ML-r2SCAN+U shifted to the HSE06 gap predicts that GdCrRuO6 [Cc] has an optical anisotropy Δn in the long-wavelength limit of 0.242. ML-r2SCAN+rVV10 predicts that NpCoGe2P2PdSe12 [P-1] has a magnetic polarization J of 0.009 T. ML-r2SCAN shifted to the HSE06 gap gives InNbF5 [P3] a RI at 589 nm (along c) of 1.79. ML-r2SCAN shifted to the HSE06 gap gives Ag3Fe(PO4)2 [C2/m] a Δn(589 nm) of 0.051. ML-r2SCAN shifted to the HSE06 gap predicts that Ca2SnTe3 [I4/mmm] has a direct absorption onset at α = 1 μm⁻¹ of 1.01 eV. ML-DFT-r2SCAN gives Nb5Y2 [I4/mmm] a Poisson's coefficient ν of 0.346. ML-DFT-r2SCAN gives Mg3FeO6 [P1] a T_D derived from the average phonon frequency of 743 K. ML-DFT-r2SCAN predicts that Rh2TaGa [I4/mmm] has a smallest principal value of unscreened ħω_p of 2.18 eV. ML-r2SCAN+U predicts that MnInF3 [Pm-3m] has a θ_CW of -132 K. ML-r2SCAN+rVV10 gives the Tl(0001)–rock salt-type LiCl(110) interface (remark: this method failed a lab check) a contact angle of 111 degrees. ML-r2SCAN+U shifted to the HSE06 gap predicts that BaHf(AsO4)2 [C2/m] has a long-wavelength index of refraction of 1.71. ML-r2SCAN + SOC predicts that Rb3CaHg2F9 [P-3m1] has a CB spin splitting of 0.0 meV.